Values estimated by a neural network for known or invented materials

Formula	Space group	Case	Method	Remark	Result
AgK2SbS3	P2_13	O dopant on a S site	ML-HSE06	further charges may be stable	(0/+) donor level above the valence band 0.29 eV
Ta2TeO8	C2/m	carriers: electrons	ML-HSE06 with spin-orbit coupling where it matters, over all directions	-	electron effective mass m* 0.71 m_0
RbMo2As3O12	C2	-	ML-r2SCAN+U	-	estimated band gap Eg 2.25 eV
Gd3AsO7	Cmcm	-	ML-r²SCAN	without LO-TO splitting	maximum zone-center phonon frequency (no LO-TO splitting) 769 cm⁻¹
Cu3TlF8	C2	-	ML-HSE06	-	estimated band gap Eg 1.17 eV
GaP/In0.3125Ga0.6875As0.25P0.75 heterostructure, coherently strained to (110)-oriented GaAs	-	-	ML-HSE06 with spin–orbit coupling	this method failed a lab check	Ec(In0.3125Ga0.6875As0.25P0.75) - Ec(GaP) 0.01 eV
P63/mmc PtSb(10-10) on Pa-3 SrN2O6(100)	-	-	ML-r2SCAN+rVV10 with HSE06 band edges	this method failed a lab check	barrier height ΦBn 1.08 eV
BaAl2O6	P-31m	(10-10) surface, from the bulk band edges	ML-HSE06	-	VBM depth below vacuum 6.61 eV